Learned estimates of DFT results for possibly hypothetical materials (not simulated directly).

When Nb2Mo8Fe5 in P42/mnm is calculated with ML-DFT-PBEsol, the lead of parallel spins over the best other order is -6 meV per magnetic atom.
When a silicon-for-aluminum substitution in AgCuAl2Te4 in I-42m (under the most favorable growth conditions for the defect) is calculated with ML-r2SCAN+rVV10 with HSE06 band edges (remark: further charges may be stable), the formation energy with Fermi level at valence band top (charge 0) is 1.12 eV.
When CaV2S4 in Pbcm is calculated with ML-DFT-r2SCAN, the estimated least direct gap slope with log volume is 0.51 eV.
When PuZrTa2N6 in Amm2 is calculated with ML-DFT-r2SCAN, the states at Fermi level is 0.072 per eV per atom.